Formula & Space group & Theory & Estimated band gap [eV] \\
\hline
AsTi6S13I & P3 & ML-HSE06+D3 & 1.19 \\